Surrogate-model predictions

tellurium trioxide (01-12) (R-3c) on top of beryllium sulfide (110) (F-43m) | ML-estimated r2SCAN+rVV10 | work of separation: 1.58 J/m²
palladium monosilicide (101) (Pnma) on top of Ti<sub>2</sub>AlC(0001) (P6<sub>3</sub>/mmc) | ML-estimated r2SCAN+rVV10 | work of separation: 4.06 J/m²
La(111) on Sr-ended SrSnO3(010) (orthorhombic perovskite structure) | ML-estimated r2SCAN+rVV10 (remark: this method failed a lab check: a work of adhesion's change between two substrates) | work of separation: 1.44 J/m²
protactinium(110) (I4/mmm) on top of MnGa(001) (P4/mmm) | ML-estimated r2SCAN+rVV10 | work of separation: 3.76 J/m²
LiPd(0001) (P-6m2) on top of TmIn<sub>3</sub>(110) (Pm-3m) | ML-estimated r2SCAN+rVV10 | work of separation: 2.53 J/m²
I4/mmm TiAl3(112) on P212121 GeF2(100) | ML-estimated r2SCAN+rVV10 (remark: this method failed a lab check: work of separation) | work of separation: 1.29 J/m²
phosphorus(010) (Cmce) on top of silicon nitride (10-10) (P31c) | ML-estimated r2SCAN+rVV10 | work of separation: 0.85 J/m²
indium tantalate (010) covered by palladium(001) | ML-estimated r2SCAN+rVV10 (remark: this method failed a lab check: a work of adhesion's change between two substrates) | work of separation: 1.45 J/m²
erbium oxyselenide (0001) (P-3m1) on top of hafnium disulfide (0001) (P-3m1) | ML-estimated r2SCAN+rVV10 | work of separation: 0.48 J/m²
silver(110) (Fm-3m) on top of rubidium iodide (100) (Fm-3m) | ML-estimated r2SCAN+rVV10 (remark: this method failed a lab check: work of separation) | work of separation: 0.43 J/m²
zirconium nitride (100) (Fm-3m) on top of Y<sub>6</sub>WO<sub>12</sub>(11-20) (R-3) | ML-estimated r2SCAN+rVV10 (remark: this method failed a lab check: work of separation) | work of separation: 1.31 J/m²
sodium arsenide (10-10) (P6<sub>3</sub>/mmc) on top of zinc metatitanate (0001) (R-3) | ML-estimated r2SCAN+rVV10 | work of separation: 1.74 J/m²